Machine-learning estimates, not calculations

Sr2B2O5(001) deposited on BaCu2S2(100)
functional: estimated r2SCAN+rVV10
work of interfacial separation: 1.16 J/m²

ZrH2(112) deposited on t-HfO2(001)
functional: estimated r2SCAN+rVV10
remark: this method failed a lab check: work of separation
work of interfacial separation: 1.66 J/m²

Nb2Se(001) deposited on Mo(110)
functional: estimated r2SCAN+rVV10
work of interfacial separation: 2.64 J/m²

SrPd2(100) deposited on Cu2CdSiTe4(001)
functional: estimated r2SCAN+rVV10
remark: this method failed a lab check: work of separation
work of interfacial separation: 1.38 J/m²

TaB(001) deposited on Nb3B4(101)
functional: estimated r2SCAN+rVV10
work of interfacial separation: 4.68 J/m²

W(110)/rutile-type SnO2(101) interface
functional: estimated r2SCAN+rVV10
remark: this method failed a lab check: a work of adhesion's change between two substrates
work of separation (WoS): 3.81 J/m²

AuSn(10-10) deposited on VTc(110)
functional: estimated r2SCAN+rVV10
work of interfacial separation: 2.81 J/m²

Fd-3m ScNi2(111) on Im-3m Ta(110)
functional: estimated r2SCAN+rVV10
work of interfacial separation: 4.92 J/m²

FePt(100) deposited on ThRh3(100)
functional: estimated r2SCAN+rVV10
work of interfacial separation: 4.83 J/m²

Mo3B2(110) deposited on MgTe(10-10)
functional: estimated r2SCAN+rVV10
remark: this method failed a lab check: work of separation
work of interfacial separation: 1.69 J/m²

Fd-3m Pd13Te3(111) on P63/mmc Ti2GaC(0001)
functional: estimated r2SCAN+rVV10
work of interfacial separation: 4.23 J/m²

Lu(10-11) deposited on NbAs(101)
functional: estimated r2SCAN+rVV10
work of interfacial separation: 3.94 J/m²

Gd2BiO2(001) deposited on SrHg(100)
functional: estimated r2SCAN+rVV10
work of interfacial separation: 2.55 J/m²

BaNiO3(10-10) deposited on Li2CN2(101)
functional: estimated r2SCAN+rVV10
work of interfacial separation: 0.73 J/m²

TiGa3(001) deposited on YGe(001)
functional: estimated r2SCAN+rVV10
work of interfacial separation: 2.07 J/m²

TaO2(100) deposited on SnSe(100) [Pnma]
functional: estimated r2SCAN+rVV10
remark: this method failed a lab check: work of separation
work of interfacial separation: 0.28 J/m²

LaRh2(111) deposited on Rh(111)
functional: estimated r2SCAN+rVV10
work of interfacial separation: 3.58 J/m²

NaCl(110) deposited on Na2S(110)
functional: estimated r2SCAN+rVV10
work of interfacial separation: 0.45 J/m²

MnAs(10-10) deposited on Gd2BiO2(103)
functional: estimated r2SCAN+rVV10
work of interfacial separation: 1.24 J/m²

Ce(001)/C49-type HfSi2(111) interface
functional: estimated r2SCAN+rVV10
remark: this method has passed no lab check, and failed one on pairs that react
work of separation (WoS): 3.02 J/m²

Co2FeAl(111) deposited on Li3N(10-10)
functional: estimated r2SCAN+rVV10
remark: this method failed a lab check: work of separation
work of interfacial separation: 2.32 J/m²

Cd(0001) deposited on TiGe2(111)
functional: estimated r2SCAN+rVV10
work of interfacial separation: 1.03 J/m²

IrSi(101) deposited on ScNi2(111)
functional: estimated r2SCAN+rVV10
work of interfacial separation: 4.03 J/m²

Ge2Sb2Te5(0001) deposited on SrO(100)
functional: estimated r2SCAN+rVV10
work of interfacial separation: 0.36 J/m²